Source of all values: a machine-learned model estimating the named method's output, not calculations or measurements. Some random noise has been added.

The ML-predicted DFT (r2SCAN) prediction for the relaxed separation work (lower of the values for leaving the impurity on the film or on the substrate) of zirconium(0001)/bixbyite-structured scandium oxide (110) with N at 1/2 monolayer coverage between film and substrate (remark: not checked against measurements) is about 2.07 J/m^2.
For a system consisting of a film of iridium(001) on zircon-structured yttrium orthovanadate (100) with Cl at an areal density of 10.1 nm^-2 at the interface (remark: this method failed a lab check: a work of adhesion's change between two substrates), the ML-predicted r2SCAN+rVV10 relaxed work of adhesion is 0.6 J/m^2.
The ML-predicted r2SCAN+rVV10 result for the relaxed work of separation of tugarinovite-structured molybdenum dioxide (100) covered first with 2/3 ML of C and then with palladium(001) (remark: this method has passed no lab check, and failed one on pairs that react) is about 0.8 J/m^2.
The ML-predicted DFT (r2SCAN) prediction for the work of adhesion (energy per area to part the interface into relaxed surfaces, leaving the impurity where the energy is lower) of the platinum(111)/B-terminated rhenium diboride-structured rhenium diboride (0001) stack with 5.9e14 atoms/cm² of S between the layers (remark: not checked against measurements) is 0.1 J/m^2.
For the molybdenum(110)/bixbyite-structured scandium oxide (110) stack with 0.33 ML of C between the layers (remark: this method failed a lab check: a work of adhesion's change between two substrates), the relaxed separation work (lower of the values for leaving the impurity on the film or on the substrate) expected from ML-predicted r2SCAN+rVV10 is 1.69 J/m^2.
The predicted work of separation (relaxed, with the impurity staying on whichever surface gives the lower energy) for the titanium(0001)/rutile-structured tin dioxide (110) stack with 7.0 atoms/nm² of F between the layers (remark: not checked against measurements), using ML-predicted DFT (r2SCAN), is about 4.7 J/m^2.
Here the work of separation (relaxed, with the impurity staying on whichever surface gives the lower energy) for rock salt-structured hafnium nitride (001) coated with tin(100), with Mn impurities at 8.9e14 cm⁻² at the boundary (remark: not checked against measurements) is given by ML-predicted DFT (r2SCAN) as about 2.9 J/m^2.
If ML-predicted r2SCAN+rVV10 is used for ζ-Fe2N-structured dimolybdenum carbide (111) covered first with 0.85 ML of F and then with niobium(110) (remark: this method has passed no lab check, and failed one on pairs that react), the resulting work of separation (relaxed separated slabs minus the joined interface, per unit area, with the impurity on its preferred side) is 1.2 J/m^2.
With the ML-predicted DFT (r2SCAN) functional, the relaxed interfacial work of separation for a film of silver(111) on hafnium oxide (101) (tetragonal zirconia type) with Zr at a dose of 8.9e14 cm^-2 at the interface (remark: not checked against measurements) works out to 2.58 J/m^2.
In the ML-predicted DFT (r2SCAN) description of a layer of titanium aluminide (101) on a substrate of MnP-structured nickel germanide (111) with 9.8 atoms/nm² of P sandwiched between them (remark: not checked against measurements), the relaxed separation work is 1.2 J/m^2.
Within the ML-predicted DFT (r2SCAN) approximation, the relaxed separation work (lower of the values for leaving the impurity on the film or on the substrate) for tungsten(110) on Si-terminated FeSi-structured cobalt monosilicide (111) with B impurities at 8.0e14 cm⁻² between them (remark: not checked against measurements) takes the value about 3.94 J/m^2.
When barium(110) on calcium hexaboride-structured lanthanum hexaboride (111) with a sheet density of 8.7e14 H atoms per cm² between them (remark: this method has passed no lab check, and failed one on pairs that react) is treated with ML-predicted r2SCAN+rVV10, the work of separation after relaxation is 0.88 J/m^2.
For reference, the ML-predicted r2SCAN+rVV10 separation energy per unit area (after relaxation, impurity kept on the side that minimizes the energy) for indium(101) in contact with Mo-terminated cubic perovskite-structured strontium molybdate(IV) (001) across an interface containing Cl at an areal density of 3.8 nm^-2 (remark: this method has passed no lab check, and failed one on pairs that react) is 0.94 J/m^2.
Entry for the tungsten(110)/Fe2P-structured palladium silicide (10-11) boundary decorated with 3.5 atoms of Cl per square nanometre (remark: not checked against measurements): ML-predicted DFT (r2SCAN) relaxed work of separation (cost per unit area of detaching the film, with the impurity on the more favourable face) = 1.13 J/m^2.
Question: For copper(111) in contact with monoclinic tungsten trioxide-structured tungsten trioxide (010) across an interface containing an amount of F equivalent to 3/4 ML (remark: not checked against measurements), what is the work of separation in ML-predicted DFT (r2SCAN)? Answer: 0.5 J/m^2.
What does ML-predicted r2SCAN+rVV10 give for the relaxed work of separation of the molybdenum(110)/Sr-terminated orthorhombic perovskite-structured strontium hafnate (010) interface after the addition of O at 0.89 monolayer coverage (remark: this method failed a lab check: a work of adhesion's change between two substrates)? 1.1 J/m^2.
With the ML-predicted DFT (r2SCAN) functional, the relaxed interfacial work of separation for the interface between lanthanum(111) and Ti-terminated aluminium diboride-structured titanium diboride (0001) containing 13.7 atoms of N per square nanometre (remark: not checked against measurements) works out to about 4.2 J/m^2.
Using ML-predicted DFT (r2SCAN), we find that the relaxed interfacial work of separation for an overlayer of molybdenum(110) on Ti-terminated tetragonal perovskite-structured lead titanate (100) with N at an areal density of 7.7 nm^-2 at the buried interface (remark: not checked against measurements) is 1.0 J/m^2.
